Surrogate-model predictions

crystal, functional, remark, W_sep [J m⁻²]
Pm-3m CoAl(100) on I-42d MgGeAs2(110), ML-predicted r2SCAN+rVV10, this method failed a lab check: work of separation, 3.8